| Crystal | Space group | Theory | Remark | Result |
|---|---|---|---|---|
| C2CaN2O2 | C2/c, No. 15 | ML-DFT (r2SCAN) | without LO-TO splitting | highest phonon wavenumber at q = 0 (without LO–TO splitting) 1770 cm^-1 |
| interface between PdZn and 6H-SiC(0001) | - | ML-r2SCAN with HSE06 band edges | this method failed a lab check | electron Schottky barrier 1.43 eV |